Machine-learning estimates for real and hypothetical materials.

Formula; Functional; Remark; Energy of formation from the elements [eV atom⁻¹]
amorphous As43Ge35Te18Se4; ML-r2SCAN+rVV10; a learned potential made the glass; 0.08
amorphous indium-arsenic-selenium (16 at.% In, 40 at.% As and 44 at.% Se); ML-r2SCAN+rVV10; a learned potential made the glass; -0.19